ML estimates

With ML-r2SCAN, we obtain for TiW3Co4 (Pmm2) an elastic constant (C12) of 172 GPa. With ML-r2SCAN, we obtain for CoSi7 (P-3m1) a magnetic moment of 0.000 μB per atom. Calculations on ScOF (Pmmn) with ML-r2SCAN+rVV10 yield a highest phonon frequency of 748 cm-1. Calculations on Rh5IrS8 (F-43m) with ML-r2SCAN yield a colour CIELAB (L*) of 74.4. Calculations on PtIn3 (P63/mmc) with ML-r2SCAN yield a volume of 22.3 Å³ per atom. With ML-DD-r2SCANH with spin-orbit coupling, we obtain for In2Se5 (P21/c) an excess of the least direct gap over the band gap by DD-r2SCANH of 0.068 eV. With ML-r2SCAN+rVV10, we obtain for the tetragonal AgInS2 (101)/monoclinic V2O5 (001) interface a shortest distance across of 2.22 Å. With ML-r2SCAN, we obtain for La2Co2Si2PtRh (I4/mmm) an absorption of a small sphere in water (400 to 700 nm) of 16.8 μm²/μm³.